ML-HSE06 predicts that SrLa2Al2TiO9 in I4/mmm, no. 139 has a predicted band gap of 4.23 eV. ML-r²SCANh gives Sm3GeSb3Se9S2 in Pna21, no. 33 (remark: without LO-TO splitting) a highest zone-center phonon of 338 cm⁻¹. ML-r2SCAN predicts that NaScZn2O4 in Pmn21, no. 31 has an electronic permittivity by r2SCAN of 3.51. ML-r²SCAN+rVV10 predicts that amorphous Zn84W8As8 oxide (remark: a learned potential made the glass) has a Young's modulus of 83 GPa. ML-HSE06 predicts that K2IF3 in I4/m, no. 87 has an electronic permittivity of 2.28. ML-HSE06 predicts that Na10Ca4ScAlP8O32 in P63, no. 173 has a predicted band gap of 6.62 eV. ML-r2SCAN gives the a-SiO2/a-HfO2 interface with Ti–Sc oxide interlayer (cation ratio 75:25) (remark: a learned potential made the glass; this method failed a lab check; the HfO2 is largely crystalline) a threshold shift of -0.066 V. ML-r2SCAN gives a neutral N vacancy in Mg6Ga5N9 in P-3m1 (N-rich) a formation energy of 1.74 eV. ML-r²SCAN with HSE06 band edges predicts that the CoGa3/α-Ga2O3 (11-20) metal-semiconductor junction (remark: this method failed a lab check) has an electron barrier of 0.67 eV. ML-HSE06 predicts that lithium tetrafluoroaluminate in Cmcm, no. 63 has an electronic permittivity of 1.90. ML-r²SCAN+U predicts that Si and Sm on each other's sites in Sm2Si2O7 in P21/c (charge: 0) has an energy to exchange two nearby atoms of 5.26 eV. ML-r2SCAN predicts that crystalline Hf3NbC4 on amorphous Al2O3 with 7 O/nm² between them (remark: a learned potential made the glass; this method failed a lab check) has an effective work function of 4.09 eV. ML-HSE06 predicts that barium pentafluoroaluminate in C2/c, no. 15 has a predicted band gap of 9.42 eV. ML-r²SCAN and HSE06 predicts that SrLaMgCrO6 in Pc, no. 7 has a static dielectric constant of 31.8. ML-r2SCAN predicts that Ti3Co2Ag in P4/mmm, no. 123 has a plasma frequency of 3.36 eV. ML-r²SCAN+D3 gives Sb26S5Te69 glass (remark: a learned potential made the glass) a formation energy of 0.02 eV/atom.